This document contains no calculations or measurements, only machine-learned estimates of what each named method would give. Some random noise has been added.

According to surrogate r²SCAN, the interface segregation energy (lowest-energy interface site minus semiconductor bulk site) for the Bi (arsenic type)/Si (111) heterointerface hosting interstitial H (remark: an idealized interface) equals -1.49 eV.
When Al occupying one Si site at the boundary between Si (001) and a film of Hf5Ge3 (Mn5Si3 type) (remark: an idealized interface) is treated with surrogate r²SCAN, the minimum segregation energy (interface minus semiconductor interior, at the most favourable site) is -1.3 eV.
In the surrogate HSE description of the As_O–Mo_i center in rhombohedral AlLaO3 (R-3c, #167), the pair binding energy (neutral defects, > 0 is attractive) is 4.7 eV.
With surrogate HSE, the total neutral-cluster binding energy for a vacancy decorated with one Be and three B on adjacent substitutional sites in diamond cubic Si (Fd-3m) is 3.5 eV.
